Approximate values: calculated results with some random noise added.

For Au migration by the interstitial mechanism in ZrSiO4 (I41/amd, zircon-type, charge +1), the energy barrier for migration along [0 0 1] expected from approximate HSE06 is about 0.01 eV.
Checked the approximate HSE06 3D migration energy barrier E_m for Au interstitial migration in orthorhombic YF3 (Pnma, q=+3) and got about 1.87 eV.
We report the approximate HSE06 migration barrier within the (0 0 1) plane for Br interstitial migration in bulk 2H-WSe2 (P6_3/mmc, q=+1) as 0.40 eV.
The 3D migration energy barrier E_m for vacancy-assisted diffusion of substitutional Ge on Ga sites in zinc-blende GaAs (F-43m, q=-2), according to approximate r2SCAN, is about 2.70 eV.
In approximate HSE06, the 3D migration energy barrier E_m associated with vacancy-assisted diffusion of substitutional Cl on O sites in zircon-type HfSiO4 (I4_1/amd, q=+3) is about 3.22 eV.
Modelling Ta migration by the vacancy mechanism in CoSi2 (Fm-3m, fluorite-type, on Co's site, paired with a vacancy of Co) with approximate r2SCAN, one finds that the 3D migration energy barrier E_m is 3.01 eV.
For reference, the approximate HSE06 migration barrier within the (0 0 1) plane for Hf interstitial migration in hexagonal La2O3 (P-3m1, q=+4) is about 1.49 eV.
The 3D migration energy barrier E_m for Ru interstitial migration in zinc-blende AlAs (F-43m, q=0, unpaired electrons: 2), according to approximate r2SCAN, is about 1.7 eV.
